Surrogate-model predictions

Compound & Space group & System & Method & Remark & Result \\
\hline
monoclinic HfO2 & P21/c & I atom occupying an O site paired with a N_i interstitial & estimated HSE06 & - & binding energy of the pair in charge state 0 0.65 eV \\
monoclinic ZrO2 & - & complex of F at an O site and a Be interstitial & ML-HSE06 & - & complex binding energy for total charge -1 0.61 eV \\
rhombohedral LaAlO3 & - & Cl-on-O substitution immediately neighbouring Ca occupying one La site & estimated HSE06 & shallow levels aren't counted & E(+2/+1) − E_VBM 0.14 eV \\
SiC & - & Zr in interstitial configuration in the +1 charge state, 3C & estimated HSE06 & - & kinetic barrier to long-range diffusion 1.89 eV \\
C & Fd-3m & Ag on interstitial sites, q = -1, diamond-cubic & ML-HSE06 & - & migration enthalpy 5.77 eV \\
ZB GaAs & - & Li in place of one Ga atom paired with substitutional P on the As sublattice & ML-HSE06 & - & binding energy of the 0 complex 0.41 eV \\
wurtzite AlN & - & Mg on the Al sublattice adjacent to Re at a site normally held by Al & surrogate HSE06 & - & neutral complex dissociation energy 3.29 eV \\
silicon & - & nearest-neighbour configuration of Ag on the Si sublattice and the Bi_Si substitutional defect & ML-HSE06 & shallow levels aren't counted & transition level below conduction band (0/-1) 0.4 eV \\
alpha-quartz SiO2 & - & complex of substitutional Hf on the Si sublattice and a N atom at an interstitial site & ML-HSE06 & - & binding energy of the pair in charge state +1 0.46 eV \\
diamond-cubic Ge & Fd-3m & K on Ge's site next to Si on Ge's site & estimated HSE06 & - & energy lowering upon pairing, K_Ge(-2) + Si_Ge(0) → K_Ge–Si_Ge(-2) 0.19 eV \\
GaSb & - & interstitial Ta atom carrying total charge 0, zinc-blende & surrogate r2SCAN & - & migration barrier 1.43 eV \\
rutile TiO2 & P42/mnm & empty Ti lattice site and a single Hf atom replacing Ti on neighbouring sites & ML-predicted HSE06 & - & fixed-charge binding energy (q = 0) -0.01 eV \\
wurtzite GaN & - & P substituting for Ga next to substitutional S on the N sublattice & estimated HSE06 & - & charge-neutral pair binding energy 0.91 eV \\
ZnTe & F-43m & Pd migration by the interstitial mechanism, zinc-blende, charge +1 & ML-estimated r2SCAN & - & energy barrier for diffusion (excluding formation) 0.29 eV \\
theta-Al2O3 & - & Ca_Al substitutional defect as a nearest neighbour of W substituting for Al & ML-predicted HSE06 & - & equilibrium binding energy at mid-gap 0.6 eV \\
zinc-blende CdTe & - & As on Cd's site next to interstitial H & ML-estimated HSE06 & - & binding energy (positive if they attract) (Fermi level at the conduction band's bottom) 0.91 eV \\
beta-Ga2O3 & C2/m & Ti substituting for Ga as a nearest neighbour of substitutional Mo on the Ga site & surrogate HSE06 & shallow levels aren't counted & transition level for +3/+2 relative to the VBM 1.69 eV \\
quartz-type GeO2 & - & Mg_Ge-Ta_Ge pair & estimated HSE06 & shallow levels aren't counted & transition level below conduction band (0/-1) 3.12 eV \\
crystalline InGaZnO4, with Ga and Zn ordered in rows & - & complex of a Ba atom occupying a Ga site and a vacant In site & estimated HSE06 & - & equilibrium binding energy at mid-gap 1.41 eV \\
CaF2 & - & Ca-site K with an adjacent Ca vacancy, q = -3, fluorite-type & surrogate HSE06 & - & diffusion barrier 2.31 eV \\
ZrSiO4 & I41/amd & Hf_i [+2], zircon-type & surrogate r2SCAN & - & migration enthalpy 0.72 eV \\
hexagonal La2O3 & - & nearest-neighbor pair of substitutional Nb on the La sublattice and B replacing a La atom & surrogate HSE06 & shallow levels aren't counted & transition level above valence band (+2/+1) 3.74 eV \\
zinc-blende BAs & - & Br on As's site next to Si on As's site & estimated HSE06 & - & binding energy when E_F lies at mid-gap 0.73 eV \\
zinc-blende SiGe & - & nearest-neighbour pair of As occupying one Si site and the K_i defect, an ordered alloy & surrogate HSE06 & - & binding energy (positive if they attract) (Fermi level at the valence band's top) -0.3 eV \\
In0.5Ga0.5As, with In and Ga in alternate (001) planes (the real alloy is mostly random) & - & complex of substitutional carbon on the indium sublattice and calcium in place of one indium atom & surrogate HSE06 & - & complex binding energy for total charge 0 0.59 eV \\
HfSiO4 & I41/amd & complex of a vacant hafnium site and the oxygen vacancy & ML-predicted HSE06 & - & complex binding energy, v_Hf(+1) + v_O(+2) → v_Hf–v_O(+3) 1.45 eV \\
2H-WSe2 & P63/mmc & Ga on W's site next to a vacancy of Se & ML-HSE06 & - & equilibrium binding energy at the valence band's top 1.21 eV \\
cubic Y2O3 & Ia-3 & vacancy of O next to interstitial vanadium (V, which isn't a vacancy) & estimated HSE06 hybrid DFT & - & binding energy (positive if they attract) (v_O(0) + vanadium_i(-1) → v_O–vanadium_i(-1)) 1.29 eV \\
MgO & Fm-3m & B on the Mg site paired with a Fe atom at an interstitial site & ML-estimated HSE06 & - & binding energy of the pair in charge state +2 0.82 eV \\
α-SnO & P4/nmm & nearest-neighbour pair of interstitial Cu and substitutional Ba on the Sn site & estimated HSE06 & - & energy released by the reaction Ba_Sn(0) + Cu_i(+1) → Ba_Sn–Cu_i(+1) 0.06 eV \\
zinc-blende InP & - & Ga on P's site next to O on P's site & ML-HSE06 & - & charge-neutral pair binding energy 1.02 eV \\
molybdenite (MoS2) & P63/mmc & C_S-Na_i pair & ML-predicted HSE06 & shallow levels aren't counted & ε(0/-1) above the valence band maximum 0.71 eV \\